ML-DFT-r2SCAN gives the interface between Al₃Sc and amorphous HfO₂ (remark: a learned potential made the glass) an unrelaxed work of adhesion of 2.29 J m-2.
ML-r²SCAN+U gives the (10-1) face of FeAl₂(PO₄)₃ (C2) (from the bulk band edges) an ionization potential (IP) of 8.24 eV.
ML-DFT-r2SCAN predicts that a neutral Fe vacancy in U2FeCa4Cu2 (I4/mmm) (Fe-rich) has a ΔE_f of 0.60 eV.
ML-r²SCAN+rVV10 gives NaSr₂ScCl₈ (P2/m) a heat of formation of -2.61 eV per atom.
ML-DFT-r2SCAN gives the interface between ScP and GaP (110) an interface energy per unit area of 0.82 J m-2.
ML-r²SCAN+U predicts that NaInO2 (I-42d) has a bulk modulus B of 59 GPa.
ML-DFT-HSE06 predicts that Cs₈AuTl₃In₅Ga₃ (C2/c) has an estimated band gap E_g of 0.79 eV.
ML-r²SCAN+rVV10 gives the (01-11) face of In₈Te (P-3m1) an E_vac − E_F of 4.02 eV.
ML-RPBE predicts that the (110) surface of NiCuW2 (P4/mmm) has a DFT-RPBE adsorption energy E_ads of N of -1.53 eV.
ML-r²SCAN, quasi-harmonic to first order predicts that Sc₃Ta₃Au₄ (P4/mmm) has a mean linear thermal expansion coefficient at room temperature from r2SCAN of 10.4 ×10⁻⁶ K⁻¹.
ML-DFT-r2SCAN gives Rb2LaSb2O7Cl (P4/mmm) a low-frequency dielectric constant of 15.1.
ML-DFT-r2SCAN predicts that Ti₁₇.₇Hf₁₅.₇O₆₆.₇ glass (remark: a learned potential made the glass) has a static relative permittivity of 24.1.
an ML model of the study of a defect (r²SCAN, against HSE06's band edges) predicts that the O_As defect in MgInAsTe (Pca2₁) (remark: further charges may be stable) has a ΔH_f of the defect at E_F = E_VBM + E_g/2 in its most favorable growth limit of 2.49 eV.
ML-DFT-r2SCAN gives the (012) face of LiTa₅Fe₆ (Immm) an E_vac − E_F of 3.92 eV.
ML-r²SCAN+rVV10 predicts that C₂H₂ClN₃ (Pca2₁) has a heat of formation of -0.02 eV per atom.
ML-r²SCAN+rVV10 predicts that HgIn₂SnAs₄ (C2/m) (remark: without LO-TO splitting) has a highest optical phonon frequency at Γ of 227 cm⁻¹.
an ML model of the study of adsorption in HSE06+D4 (starting from r²SCAN's structures) gives the (100) face of ZrEr₃C₄ (Pm-3m) an adsorption energy ΔE_O calculated with HSE06+D4 of -1.56 eV.
ML-DFT-r2SCAN predicts that the (001) surface of LaPd2SnSb (P4/nmm) has an E_vac − E_F of 4.24 eV.
ML-r²SCAN+rVV10 gives In₁₈.₂Ti₁₈.₂O₆₃.₆ glass (remark: a learned potential made the glass) a formation energy E_f of -2.66 eV per atom.
ML-DFT-r2SCAN predicts that the interface between crystalline TaTcN₂ and amorphous Al₂O₃, with 7 interfacial O atoms per nm² (remark: a learned potential made the glass) has an unrelaxed work of adhesion of 3.33 J m-2.
ML-r²SCAN with HSE06 band edges predicts that the N_Se defect in Cu₆Zn₃Sn₃Se₄S₈ (Cm) (in the growth regime where the defect forms most readily) (remark: further charges may be stable) has a defect formation energy E^f for a mid-gap Fermi level of 2.77 eV.
ML-r²SCAN+rVV10 predicts that CsNa₂Pb₂Br₇ (I4/mmm) has an estimated band gap E_g of 2.32 eV.
ML-DFT-r2SCAN gives Cu₂Au₃Al (Cmmm) a free-carrier plasma frequency of 7.73 eV.
ML-r²SCAN with HSE06's shift predicts that amorphous As29Ge15Te56 (remark: a learned potential made the glass; this method failed a lab check) has an estimated Tauc optical gap of 0.69 eV.